# Values estimated by a neural network for known or invented materials (not calculations)

Task: estimate the ML-r2SCAN meta-GGA result for ScAs3S6 in P21/m.
Answer: electronic part of the relative permittivity at the r²SCAN level 10.2

Task: estimate the ML-r2SCAN meta-GGA result for CaGaLu3O7 in Cmme.
Answer: high-frequency dielectric constant ε∞ 3.83

Q: What does ML-HSE06 hybrid DFT give for CaSmMgNbO6 in Pc?
A: The high-frequency dielectric constant ε∞ is 4.03.

Q: What does ML-r2SCAN meta-GGA give for Zr2Pt2GaSb in I-42d?
A: The high-frequency dielectric constant ε∞ is 16.3.

Q: What does ML-HSE06 hybrid DFT give for GaSi3C3P in C2/m?
A: The high-frequency dielectric constant ε∞ is 7.46.

Task: estimate the ML-HSE06 hybrid DFT result for InGaSnO5 in I4/mmm.
Answer: high-frequency dielectric constant ε∞ 3.64

Task: estimate the ML-r2SCAN meta-GGA result for C6N2Se2S2Cl2 in P21/c.
Answer: electronic part of the relative permittivity at the r²SCAN level 4.70

Task: estimate the ML-HSE06 hybrid DFT result for AgYCr2O8 in I-4m2.
Answer: high-frequency dielectric constant ε∞ 4.36

Task: estimate the ML-HSE06 hybrid DFT result for Al2TaO5 in P-1.
Answer: high-frequency dielectric constant ε∞ 4.26

Task: estimate the ML-HSE06 hybrid DFT result for BiFe(BO3)2 in R-3.
Answer: high-frequency dielectric constant ε∞ 4.46

Task: estimate the ML-HSE06, on the structure from r2SCAN+rVV10 result for tribarium silicate (Ba3SiO5) in I4/mcm.
Answer: ε∞ (HSE06) 3.41

Q: What does ML-HSE06 hybrid DFT give for PbCuCrS3 in Pnma?
A: The high-frequency dielectric constant ε∞ is 10.2.